formula & system & theory & remark & result \\
\hline
Pd(001) on TaSi2(0001) (C40 structure) & - & ML-r2SCAN+rVV10 & this method failed a lab check & work of separation (WoS) 4.97 J/m² \\
monoclinic ZrTe3(10-1) on a rhombohedral Pt3Te4(0001) substrate & - & ML-r2SCAN+rVV10 & this method failed a lab check & work of interfacial separation 0.37 J/m² \\
ZrO2–ZnO glass (57 mol% ZrO2, 43 mol% ZnO) & - & ML-r²SCAN & a learned potential made the glass & static relative permittivity εr 20.6 \\
Ti74B26 glass & - & ML-r2SCAN+rVV10 & a learned potential made the glass & ΔE_form -0.24 eV per atom \\
orthorhombic PbZrO3(100) on tetragonal HgI2(001) & - & ML-r2SCAN+rVV10 with HSE06 band edges & - & valence band step from HgI2 to PbZrO3 0.51 eV \\
ZnSe0.6875Te0.3125/GaAs0.3125P0.6875 on GaAs0.125P0.875(001) & - & ML-HSE06 + spin-orbit coupling & this method failed a lab check & conduction band step from ZnSe0.6875Te0.3125 to GaAs0.3125P0.6875 0.15 eV \\
α-La2WO6 & point defect Pm_La, in the growth that favours it most & ML-r2SCAN with HSE06 band edges & further charges may be stable & defect formation energy with EF halfway between the VBM and CBM 0.01 eV \\
Cu3Au on amorphous SiO2 & - & ML-r²SCAN & a learned potential made the glass; this method failed a lab check & WF_eff 4.29 eV \\